Machine-learning estimates, not calculations

Within ML-estimated HSE06, C on the Hf site paired with an In atom occupying a Hf site in ferroelectric orthorhombic HfO2 (remark: shallow levels aren't counted) is found to have an energy of the 0/-1 transition above the valence band top of 1.21 eV. Within surrogate HSE06, Sr on Si's site next to interstitial H in 4H-SiC (remark: shallow levels aren't counted) is found to have a +1/0 level, VBM-referenced of 0.75 eV. A vacancy of Ga next to a vacancy of Ga in α-GaN was studied in ML-HSE06 (remark: shallow levels aren't counted), where its transition level for -2/-3 relative to the VBM equals 2.5 eV.